Estimates, from a fitted model

# ML-estimated refractive index
BeBr2O6: 1.8
ScSbSe3: 3.6
KAlSiH2O5: 1.5
GaNbS4: 2.7
Dy2MgH12Se2O14 [P21/c]: 1.7
Na2SnF6: 1.3
K5Sc4AlF20: 1.4
K2BI2Br3: 1.8
Rb2Li2SeO5: 1.6
NiC0.95Ru0.05O3: 1.9
tetragonal NbCrPdO6 [P42nm]: 2.8
Zn0.986Se0.755Bi0.1036Yb0.1554: 3.0
Cs2MoBr6: 2.0
Mo3O14Rb2W2: 2.1
NaInGeO4: 1.8
CsCoPS4: 2.1